Estimates, from a fitted model

For each compound: ML-estimated shear modulus [GPa]; ML-estimated atomic volume [Å³ per atom]; ML-estimated thermal conductivity k [W m⁻¹ K⁻¹]; ML-estimated bulk modulus B [GPa]; ML-estimated enthalpy of formation [eV/at.]
Fe2O4Te: 34.5 13.19 1.92 74 -1.38
BiCd: 13.2 30.1 10.2 34.9 0.01